Crystal  Space group  Method  Estimated band gap [eV]
Cu3La2Ca2O8  I4/mmm  ML-hybrid DFT (HSE06)  2.23